{"formula": "Sr3Mg4AsIr9Au3", "sg": "I4mm", "xc": "ML-r2SCAN", "shear modulus of elasticity [GPa]": 51}
{"formula": "GdTi6Ni3O15", "sg": "P21/c", "xc": "ML-r²SCAN+U", "shear modulus of elasticity [GPa]": 84}